Output of a DFT surrogate for real and hypothetical materials (not first-principles results):

Task: estimate the ML-r²SCAN+rVV10 result for NaAuSe5 (Ibam).
Answer: electron density-of-states effective mass 1.09 m0

Task: estimate the ML-r²SCAN+rVV10 result for CdPtCl6 (P-31c).
Answer: electron density-of-states effective mass 10.8 m0

Q: What does ML-r²SCAN+rVV10 give for InYTe3 (R-3)?
A: The electron density-of-states effective mass is 0.82 m0.

Task: estimate the ML-r²SCAN+U result for MgCo11O16 (P2/m).
Answer: electron density-of-states effective mass 3.0 m0

Task: estimate the ML-r²SCAN+rVV10 result for IrMgXeF12 (Cc).
Answer: electron density-of-states effective mass 17.6 m0

Task: estimate the ML-r²SCAN+rVV10 result for Sn2CrO5 (P21/c).
Answer: electron density-of-states effective mass 0.43 m0

Task: estimate the ML-r²SCAN+rVV10 result for Sm2MnSnTe5 (R3m).
Answer: electron density-of-states effective mass 1.18 m0

Q: What does ML-r²SCAN+rVV10 give for RbZnAgSe2 (Cmme)?
A: The electron density-of-states effective mass is 0.32 m0.

Q: What does ML-r²SCAN+U give for V3O4 (I41/a)?
A: The electron density-of-states effective mass is 8.7 m0.

Q: What does ML-r2SCAN give for Na3RhP2 (C2/m)?
A: The electron density-of-states effective mass is 1.93 m0.

Task: estimate the ML-r²SCAN+U result for KFe4(AsO4)3 (P21/c).
Answer: electron density-of-states effective mass 0.50 m0

Task: estimate the ML-r2SCAN result for NaYZr2O6 (Imm2).
Answer: electron density-of-states effective mass 1.27 m0